Estimated by a model fitted to DFT

Calculations on substitutional Ti on the Zr site paired with interstitial Ni in monoclinic ZrO2 in #14 with ML-DFT-HSE06 yield a binding energy ((Ti_Zr-Ni_i)¹⁻ formed from Ti_Zr¹⁻ + Ni_i⁰, > 0 is attractive) of 0.52 eV.

With surrogate DFT-HSE06, we obtain for substitutional Cd on the Ti site paired with substitutional Li on the Ti site in antiferrodistortive SrTiO3 a binding energy (E_F at the CBM, > 0 is attractive) of -0.41 eV.

With ML-estimated DFT-HSE06, we obtain for Ag on Si's site next to interstitial F in diamond cubic Si in Fd-3m a binding energy ((Ag_Si-F_i)¹⁺ formed from Ag_Si⁰ + F_i¹⁺, > 0 is attractive) of 0.76 eV.

With ML-DFT-HSE06, we obtain for a vacancy of O next to interstitial Be in θ-Al2O3 in C2/m a binding energy ((V_O-Be_i)²⁺ formed from V_O⁰ + Be_i²⁺, > 0 is attractive) of 0.91 eV.

Calculations on substitutional As paired with interstitial F in diamond (C) with estimated DFT-HSE06 yield a binding energy ((As_C-F_i)⁰ formed from As_C¹⁺ + F_i¹⁻, > 0 is attractive) of 0.89 eV.

With ML-predicted DFT-HSE06, we obtain for substitutional Sc on the Si site paired with a vacancy on the Ge sublattice in zinc-blende Si0.5Ge0.5 in #216 (chemically ordered alloy) a binding energy (neutral pair from neutral constituents, > 0 is attractive) of 1.53 eV.

Calculations on substitutional Cl on the N site paired with interstitial H in wurtzite GaN in #186 with ML-predicted DFT-HSE06 yield a binding energy (E_F at midgap, > 0 is attractive) of -0.76 eV.

Calculations on P on O's site next to interstitial H in HfO2 in Pca21 with surrogate DFT-HSE06 yield a binding energy ((P_O-H_i)²⁺ formed from P_O¹⁺ + H_i¹⁺, > 0 is attractive) of 0.59 eV.

Calculations on substitutional C on the P site paired with substitutional Lu on the Ga site in zinc-blende GaP with ML-DFT-HSE06 yield a binding energy ((C_P-Lu_Ga)¹⁻ formed from C_P¹⁻ + Lu_Ga⁰, > 0 is attractive) of 0.16 eV.

With estimated DFT-HSE06, we obtain for substitutional Be on the W site paired with substitutional Ge on the W site in 2H-WS2 a binding energy (neutral pair from neutral constituents, > 0 is attractive) of 0.43 eV.

With ML-predicted DFT-HSE06, we obtain for substitutional Al on the In site paired with an In-on-Ga antisite defect in InGaZnO4 (indium gallium zinc oxide) in #10 (chemically ordered alloy) a binding energy ((Al_In-In_Ga)¹⁺ formed from Al_In¹⁺ + In_Ga⁰, > 0 is attractive) of 0.16 eV.

Calculations on Sn on La's site next to Sn on La's site in rhombohedral LaAlO3 in R-3c with estimated DFT-HSE06 yield a binding energy (neutral pair from neutral constituents, > 0 is attractive) of 0.91 eV.

With ML-predicted DFT-HSE06, we obtain for substitutional La on the Ga site paired with substitutional P on the Ga site in monoclinic Ga2O3 a binding energy ((La_Ga-P_Ga)²⁺ formed from La_Ga⁰ + P_Ga²⁺, > 0 is attractive) of 0.33 eV.

Calculations on substitutional Ag on the Cu site paired with substitutional Ge on the Cu site in cuprite (Cu2O) with estimated DFT-HSE06 yield a binding energy (neutral pair from neutral constituents, > 0 is attractive) of 0.13 eV.

Calculations on substitutional Ga on the In site paired with interstitial Cr in bixbyite In2O3 in #206 with ML-DFT-HSE06 yield a binding energy (Fermi level at the host's own trapped hole's level, > 0 is attractive) of 0.39 eV.

With estimated DFT-HSE06, we obtain for Cl on O's site next to interstitial F in alpha-SnO in P4/nmm a binding energy ((Cl_O-F_i)⁰ formed from Cl_O¹⁺ + F_i¹⁻, > 0 is attractive) of 0.53 eV.

Calculations on substitutional In on the Ga site paired with substitutional W on the Ga site in zinc-blende GaAs with surrogate DFT-HSE06 yield a binding energy ((In_Ga-W_Ga)¹⁺ formed from In_Ga⁰ + W_Ga¹⁺, > 0 is attractive) of 0.06 eV.

With ML-predicted DFT-HSE06, we obtain for substitutional Y on the Zr site paired with interstitial N in ordered Hf0.5Zr0.5O2 in #7 (chemically ordered alloy) a binding energy (neutral pair from neutral constituents, > 0 is attractive) of 2.33 eV.

Calculations on substitutional Cl on the Te site paired with interstitial Cr in zinc-blende ZnTe with ML-predicted DFT-HSE06 yield a binding energy ((Cl_Te-Cr_i)¹⁺ formed from Cl_Te¹⁺ + Cr_i⁰, > 0 is attractive) of 0.48 eV.

Calculations on substitutional Br on the O site paired with substitutional Si on the Sn site in rutile SnO2 in #136 with estimated DFT-HSE06 yield a binding energy (neutral pair from neutral constituents, > 0 is attractive) of 0.61 eV.

With ML-predicted DFT-HSE06, we obtain for substitutional Cd on the Al site paired with substitutional Hf on the Al site in wurtzite AlN a binding energy (E_F at the CBM, > 0 is attractive) of 0.08 eV.

With ML-predicted DFT-HSE06, we obtain for substitutional P on the Mo site paired with interstitial Mn in 2H-MoS2 in #194 a binding energy ((P_Mo-Mn_i)⁰ formed from P_Mo¹⁻ + Mn_i¹⁺, > 0 is attractive) of 1.07 eV.

With surrogate DFT-HSE06, we obtain for Ca on In's site next to W on In's site in CuAu-I ordered InGaAs2 in P-4m2 (an ordered alloy) a binding energy (E_F at midgap, > 0 is attractive) of 0.51 eV.

Calculations on substitutional As on the C site paired with substitutional Ti on the Si site in 4H-SiC with estimated DFT-HSE06 yield a binding energy (neutral pair from neutral constituents, > 0 is attractive) of 1.26 eV.